Properties predicted by machine learning for materials that may not exist.

With ML-r2SCAN+rVV10, we obtain for C₆H₁₂N₂Zn₇Te [P1̄, triclinic] a mean electron effective mass of 0.83 m_e.
With ML-r²SCAN, we obtain for a single Al ↔ Cd site swap in Y₅AlCd₂ [I4/mcm, tetragonal] (charge: 0) an energy to exchange two nearby atoms of 0.27 eV.
With ML-r²SCAN, we obtain for Cr₄N₃(201) [Cmmm, orthorhombic] a work function of 3.93 eV.
With ML-r²SCAN, we obtain for CoNi₄Pt₃ [P6̄m2, hexagonal] a shear modulus of 86 GPa.
With ML-r2SCAN+rVV10 with HSE06 band edges, we obtain for Ag(001)/Mg-terminated KMgF₃(001) an electron barrier of 4.44 eV.
With ML-r²SCAN, we obtain for Fe₃BiIr₂Au [I4/mmm, tetragonal] (remark: without LO-TO splitting) a highest zone-center phonon frequency of 241 cm-1.
Calculations on the interface of GaP₀.₉₃₇₅As₀.₀₆₂₅ with GaAs, (001) orientation, at the in-plane lattice constant of InP with ML-HSE06 with spin–orbit coupling (remark: this method failed a lab check) yield an electron barrier from the first layer into the second of -0.13 eV.
Calculations on Ca₂Nd₂O₅(001) [P2₁/m, monoclinic] with ML-r²SCAN (remark: 4f levels left out) yield an ionization energy of 5.11 eV.
Calculations on RaIr4S8 [C2/m] with ML-r²SCAN yield a bulk modulus of 114 GPa.
With ML-r2SCAN+rVV10, we obtain for V2O3(SeO4)2 [C2] a shear modulus of 27.7 GPa.
Calculations on Ni₃GeRe₅ [P3m1, trigonal] with ML-r²SCAN yield a shear modulus of 112 GPa.
With ML-HSE, we obtain for Fe₂As₂O₅(100) [P1̄, triclinic] (from the bulk band edges) an ionization energy of 5.39 eV.